Estimates, from a fitted model

# ML-estimated C_11 [GPa]
Sr2SbH, 70
BaNaF3, 100
BaMg(TiO3)2, 260
Nd3.53CoMg1.47, 59
Cd2NiAgF7, 130
NaCuBr3, 23
Mg0.03Al0.97CO3, 330
Rb2Zr3SnO9, 250